Q: What does ML-DFT-r2SCAN give for AlBe4Fe (space group No. 216)?
A: The electron-phonon resistivity at 300 K is 23.6 micro-ohm cm.

Task: estimate the ML-DFT-r2SCAN result for gadolinium niobate (GdNbO4) (space group No. 60).
Answer: εs 22.0

Task: estimate the ML-r2SCAN+D3 result for a-Ge–Si–Te–Se (35 at.% Ge, 14 at.% Si, 33 at.% Te and 18 at.% Se) (remark: a learned potential made the glass).
Answer: E_form -0.01 eV atom⁻¹

Q: What does ML-DFT-r2SCAN give for YCo2Ge2 (space group P-43n)?
A: The Drude plasma frequency is 2.95 eV.

Task: estimate the ML-DFT-HSE06 result for K2AgAlAs2 (space group Ibam).
Answer: predicted energy band gap 1.37 eV

Task: estimate the ML-DFT-HSE06 result for the point defect Sb_Sn in Ba2Sn (space group No. 62) (remark: further charges may be stable).
Answer: charge-state transition level (0/+1) referenced to the VBM 0.31 eV

Q: What does ML-DFT-r2SCAN give for AlCoCrGe (space group No. 139)?
A: The shear elastic modulus is 77 GPa.

Q: What does ML-DFT-PBEsol give for C2Cl3Gd4 (space group No. 1)?
A: The predicted energy band gap is 0.00 eV.

Task: estimate the ML-DD-RSH-CAM result for the point defect V_O in orthorhombic inverse perovskite OSiSr3 (remark: further charges may be stable).
Answer: charge-state transition level (0/+1) referenced to the VBM 0.37 eV

Q: What does ML-DFT-r2SCAN give for the (10-10) surface of ScInTeO6 (space group P63)?
A: The surface energy γ is 1.33 J/m2.

Task: estimate the ML-r2SCAN+rVV10 with HSE06 band edges result for CsBr(100) grown on BiOCl(001).
Answer: VBM of CsBr relative to BiOCl 1.57 eV

Task: estimate the ML-r2SCAN+rVV10 result for GeIn2S (space group No. 31).
Answer: shear elastic modulus 23.5 GPa